Estimates, from a fitted model

# ML-estimated static dielectric constant; ML-estimated Debye temperature θ_D [K]; ML-estimated bulk modulus [GPa]
CaW0.84Mo0.16O4 | 10.8, 344, 84
orthorhombic NbNaNiO4 (space group Cmcm) | 13.0, 464, 103
TiTeO | 26.5, 253, 38.5
Mg0.4Zn0.6O | 7.4, 491, 130
Ba2InNb0.9V0.1Mo0.02O6.06 | 31.6, 452, 147
Gd2MnCoTe6 | 20.6, 184, 45.7
GeRuO3 | 11.8, 512, 198
Na2Cd2S3O12 | 7.5, 368, 46.7